Estimated by a model fitted to DFT

1. LiPb(01-12) with a Zr₅Si₃(10-10) overlayer: ML-predicted r2SCAN+rVV10 work of separation 2.1 J/m^2
2. TaB₂(0001) with a Pd₂B(110) overlayer: ML-predicted r2SCAN+rVV10 work of separation 3.8 J/m^2